# Surrogate-model predictions for real and hypothetical materials (not simulated directly)

[ML-r²SCAN+rVV10] cerium (111)/rutile-type ruthenium dioxide (101): spacing = 1.18 Å